Surrogate-model predictions

Calculations on one Ti atom in place of a host W atom adjacent to an interstitial W atom in bulk 2H-WSe2 with ML-estimated HSE06 yield a binding energy in the neutral charge state of 3.34 eV.

With estimated r2SCAN, we obtain for the B_Hf–V_Hf complex in charge state -5 in polar orthorhombic HfO2 a migration barrier of 2.12 eV.